Values estimated by a neural network for known or invented materials (not calculations):

hexagonal Ni3N (10-11)/hexagonal CdO (10-10) stack / ML-r2SCAN+rVV10 (remark: this method failed a lab check) / work of separation: 2.3 J/m²
TiSi2 (111) [Fddd]/rhombohedral KTbS2 (0001) stack / ML-r2SCAN+rVV10 (remark: this method failed a lab check) / work of separation: 0.3 J/m²
P42/mnm MgF2(100) on Cmcm MgTi2O5(001) / ML-r2SCAN+rVV10 (remark: this method failed a lab check) / work of separation: 0.8 J/m²
tetragonal ZnGeP2 (100)/cubic TiN (100) stack / ML-r2SCAN+rVV10 (remark: this method failed a lab check) / work of separation: 1.0 J/m²
I4/mmm Pa(101) on F-43m InAs(110), fit 2 / ML-r2SCAN+rVV10 (remark: this method failed a lab check) / work of separation: 2.1 J/m²
cubic Sr3SnO (100)/Ni2ReSi (110) [Fm-3m] stack / ML-r2SCAN+rVV10 (remark: this method failed a lab check) / work of separation: 2.1 J/m²
cubic Co2MnSi (110)/orthorhombic SrSnO3 (010) stack / ML-r2SCAN+rVV10 (remark: this method failed a lab check) / work of separation: 2.0 J/m²
P-6m2 MoC(11-20) on P21 HfZrO4(102) [ferroelectric hafnia (210)] / ML-r2SCAN+rVV10 (remark: this method failed a lab check) / work of separation: 2.0 J/m²
tetragonal MnO2 (110)/cubic CaS (100) stack / ML-r2SCAN+rVV10 (remark: this method failed a lab check) / work of separation: 0.8 J/m²
Cmcm Al2TiO5(010) on Fm-3m PbTe(100) / ML-r2SCAN+rVV10 (remark: this method failed a lab check) / work of separation: 0.4 J/m²
cubic CaF2 (111)/orthorhombic Gd3NbO7 (100) stack / ML-r2SCAN+rVV10 (remark: this method failed a lab check) / work of separation: 1.0 J/m²
L21 Co2FeAl (110)/cubic NaCl (100) stack / ML-r2SCAN+rVV10 (remark: this method failed a lab check) / work of separation: 0.4 J/m²
1T-PtTe2 (0001)/hexagonal MnAs (10-10) stack / ML-r2SCAN+rVV10 (remark: this method failed a lab check) / work of separation: 0.5 J/m²
orthorhombic RuSb2 (101)/tetragonal AlInAs2 (100) [zincblende (110)] stack / ML-r2SCAN+rVV10 (remark: this method failed a lab check) / work of separation: 1.3 J/m²
rhombohedral BiFeO3 (11-20)/hexagonal MoTe2 (0001) stack, fit 2 / ML-r2SCAN+rVV10 (remark: this method failed a lab check) / work of separation: 0.4 J/m²
hcp Er (10-10)/cubic Sc3InN (100) stack, fit 3 / ML-r2SCAN+rVV10 (remark: this method failed a lab check) / work of separation: 2.3 J/m²
orthorhombic Sr2Ta2O7 (010)/tetragonal AgAlS2 (101) stack / ML-r2SCAN+rVV10 (remark: this method failed a lab check) / work of separation: 0.7 J/m²
half-Heusler YNiSb (110)/orthorhombic perovskite SrRuO3 (100) stack / ML-r2SCAN+rVV10 (remark: this method failed a lab check) / work of separation: 2.6 J/m²
cubic GaN (110)/trigonal CaSb2O6 (10-12) stack / ML-r2SCAN+rVV10 (remark: this method failed a lab check) / work of separation: 1.6 J/m²
InSe (0001) [P6_3/mmc]/rhombohedral GeSb2Te4 (0001) stack / ML-r2SCAN+rVV10 (remark: this method failed a lab check) / work of separation: 0.2 J/m²
tetragonal K2PtCl4 (201)/cubic BaS (100) stack / ML-r2SCAN+rVV10 (remark: this method failed a lab check) / work of separation: 0.3 J/m²
hexagonal NbAu2 (10-10)/α-Mg3Sb2 (10-11) stack / ML-r2SCAN+rVV10 (remark: this method failed a lab check) / work of separation: 2.2 J/m²
rhombohedral Th3N4 (0001)/orthorhombic SrCO3 (100) stack / ML-r2SCAN+rVV10 (remark: this method failed a lab check) / work of separation: 0.9 J/m²
marcasite-type OsSb2 (110)/cubic IrP3 (100) stack / ML-r2SCAN+rVV10 (remark: this method failed a lab check) / work of separation: 1.6 J/m²